Li3Zn2 (R-3m) / ML-r2SCAN / resistivity at 300 K 10.7 μΩ cm
GeMnPa2Si6Sm (C2) / ML-r2SCAN / resistivity at 300 K 90 μΩ cm
ScSi2 (Cmcm) / ML-r2SCAN / resistivity at 300 K 15.6 μΩ cm
Ge6V6Zr (P6/mmm) / ML-r2SCAN / resistivity at 300 K 50 μΩ cm
In2LaTe (R-3m) / ML-r2SCAN / resistivity at 300 K 61 μΩ cm
CuSiSr (P63/mmc) / ML-r2SCAN / resistivity at 300 K 23.0 μΩ cm
CHf2Nb (R-3m) / ML-PBEsol / resistivity at 300 K 36.4 μΩ cm
Ge2Pr2Zn (P4/mbm) / ML-r2SCAN / resistivity at 300 K 65 μΩ cm
CaSiZn (P63/mmc) / ML-r2SCAN / resistivity at 300 K 73 μΩ cm
Ti2Al3Pt3 (P63/mmc) / ML-r2SCAN / resistivity at 300 K 55 μΩ cm
C2SiTi3 (P63/mmc) / ML-r2SCAN / resistivity at 300 K 18.3 μΩ cm
Ag2AuZn5 (R32) / ML-r2SCAN / resistivity at 300 K 8.6 μΩ cm
AsO2SiTi2 (P-4m2) / ML-r2SCAN / resistivity at 300 K 39.8 μΩ cm
NbPt2Te3 (P21/m) / ML-r2SCAN / resistivity at 300 K 117 μΩ cm
CoEr2Si2 (C2/m) / ML-PBEsol / resistivity at 300 K 74 μΩ cm
AgAu4Ba8 (C2/m) / ML-PBEsol / resistivity at 300 K 90 μΩ cm
As2Ge3Nd5Pd10 (Pnma) / ML-r2SCAN / resistivity at 300 K 101 μΩ cm
MgNbB4 (P6/mmm) / ML-r2SCAN / resistivity at 300 K 12.4 μΩ cm
CdPdTm (P-62m) / ML-r2SCAN / resistivity at 300 K 37.7 μΩ cm
Fe3Ga5Pr2 (Ibam) / ML-r2SCAN / resistivity at 300 K 108 μΩ cm
TaZn (P4/nmm) / ML-r2SCAN / resistivity at 300 K 16.3 μΩ cm
Cu2InNi3Y12 (Pm) / ML-PBEsol / resistivity at 300 K 217 μΩ cm
InSc2Se (Ibam) / ML-PBEsol / resistivity at 300 K 44.8 μΩ cm
Dy2Si3U3 (P1) / ML-r2SCAN / resistivity at 300 K 191 μΩ cm